Q: What does ML-r2SCAN+rVV10 give for tetragonal SnO2(100) deposited on body-centered cubic W(110), lattice match 2 (remark: this method failed a lab check)?
A: The ideal work of separation is 4.0 J m⁻².

Q: What does ML-r2SCAN+rVV10 give for non-crystalline Sn–Ga–Zn–O (26.7 at.% Sn, 6 at.% Ga, 2.5 at.% Zn and 64.9 at.% O) (remark: a learned potential made the glass)?
A: The elastic modulus is 128 GPa.

Q: What does ML-RPBE give for a (100)-oriented surface of SrPd3O4 [Pm-3n, No. 223]?
A: The ΔE_C (RPBE) is 3.0 eV.

Task: estimate the ML-r2SCAN+rVV10 result for BiSnF5 [Pbca, No. 61].
Answer: electron band mass 1.0 m₀

Q: What does ML-r2SCAN give for a (010)-oriented surface of PbBi2O4 [P21/c, No. 14]?
A: The ionization energy is 5.0 eV.

Q: What does ML-r2SCAN give for AgCdInS3 [C2221, No. 20]?
A: The rigidity modulus is 15 GPa.

Q: What does ML-r2SCAN give for BaInSn3 [Cmcm, No. 63]?
A: The heat of formation is -0.4 eV atom⁻¹.

Task: estimate the ML-r2SCAN result for a-FeZrCo (atomic ratio Fe:Zr:Co = 59:30:11) (remark: a learned potential made the glass).
Answer: energy of formation ΔEf 0.0 eV atom⁻¹

Task: estimate the ML-r2SCAN+rVV10 result for Bi6Ge5Se18 [P-3m1, No. 164].
Answer: estimated band-gap energy 0.2 eV

Q: What does ML-r2SCAN+U+rVV10 give for MgCd2CuI8 [P2/m, No. 10]?
A: The rigidity modulus is 9 GPa.

Task: estimate the ML-r2SCAN result for Ba5TiSb4 [P63/mmc].
Answer: heat of formation -1.1 eV atom⁻¹

Q: What does ML-r2SCAN give for K3Ce2NpN6 [C2/m, No. 12]?
A: The electronic part of the relative permittivity at the r²SCAN level is 7.0.

Q: What does ML-r2SCAN+rVV10 give for Cs3Zn3SbSe4S2 [P213, No. 198] (remark: without LO-TO splitting)?
A: The top zone-centre optical mode is 337 1/cm.

Task: estimate the ML-HSE06 result for K4Cu3O2(BO3) [P21/m, No. 11].
Answer: high-frequency dielectric constant 2.9

Task: estimate the ML-r2SCAN result for Ba2Pd6ZnAs [C2/m, No. 12].
Answer: bare plasma frequency ωpl 2.5 eV

Task: estimate the ML-r2SCAN result for Hf10TaMnGaAgSn4 [P4/mmm].
Answer: estimated band-gap energy 0.0 eV

Q: What does ML-r2SCAN give for Ta8V6Se9S [R3m]?
A: The bulk elastic modulus is 118 GPa.

Q: What does ML-r2SCAN give for the MgY–HfO2 interface (remark: a learned potential made the glass; this method failed a lab check)?
A: The Φm,eff is 3.3 eV.

Task: estimate the ML-HSE06 result for the (10-1) surface of YMgZn26Ga4AuO35 [P-1] (from the bulk band edges).
Answer: ionization energy 5.7 eV

Task: estimate the ML-r2SCAN+rVV10 result for non-crystalline CrGaSe (atomic ratio Cr:Ga:Se = 20:12:68) (remark: a learned potential made the glass).
Answer: energy of formation ΔEf -0.4 eV atom⁻¹

Q: What does ML-r2SCAN give for GaSiAg2Te3AuS2 [P-1, No. 2] (temperature: 300)?
A: The direction-averaged phonon thermal conductivity of the isotopically pure crystal at 300 K from the Boltzmann transport equation with r2SCAN is 0.32 W/m-K.

Q: What does ML-r2SCAN with HSE06's shift give for non-crystalline YSiAsSe (atomic ratio Y:Si:As:Se = 16:16:5:63) (remark: a learned potential made the glass; this method failed a lab check)?
A: The estimated E_Tauc is 2.3 eV.

Task: estimate the ML-r2SCAN on a learned potential's paths result for Na migration by the vacancy mechanism in NaInO2 [R-3m] (charge: 1, path: the easiest).
Answer: migration barrier Em 0.8 eV

Q: What does ML-r2SCAN give for SmMoRhC [P4/mmm, No. 123]?
A: The rigidity modulus is 76 GPa.

Task: estimate the ML-r2SCAN+U+rVV10 result for Pr2Fe8Ge4O21 [Cm].
Answer: electron band mass 8 m₀

Task: estimate the ML-r2SCAN+rVV10 with HSE06 band edges result for anti-K2NiF4-type Ca4Bi2O(001) covered by zinc-blende BN(110).
Answer: Ev(film) - Ev(substrate) -4.2 eV

Q: What does ML-HSE06 give for namansilite (NaMnSi2O6)?
A: The high-frequency dielectric constant is 3.2.

Task: estimate the ML-HSE06 result for La on Ba's site in BaSc2Te4 [Pnma] (remark: further charges may be stable).
Answer: (1+/0) level relative to the valence band maximum 1.1 eV

Q: What does ML-HSE06 give for Sr2MoO5 [C2/c, No. 15]?
A: The high-frequency dielectric constant is 3.8.

Task: estimate the ML-r2SCAN result for non-crystalline Nb–B–Na–O (20.3 at.% Nb, 7.9 at.% B, 6.2 at.% Na and 65.6 at.% O) (remark: a learned potential made the glass).
Answer: static dielectric constant 16

Task: estimate the ML-r2SCAN+rVV10 with HSE06 band edges result for Zr-terminated orthorhombic perovskite-type SrZrO3(101) covered by Sn(100).
Answer: barrier height ΦBn 1.8 eV

Q: What does ML-r2SCAN+U give for a (0001)-oriented surface of manganese(III) sulfate (Mn2(SO4)3) [R-3, No. 148] (from the bulk band edges)?
A: The ionization energy is 8.1 eV.